crystal	space group	functional	static permittivity
SrAlCH	P3m1	ML-r2SCAN	15.5
CsPu2V3Co3F18	P-1	ML-r2SCAN+U, with HSE06's ε∞	7.8
FeTlCO4	P4/nmm	ML-r2SCAN+U and HSE06	16.5
Al2TlSb3	Cc	ML-r2SCAN and r2SCAN+rVV10	15.4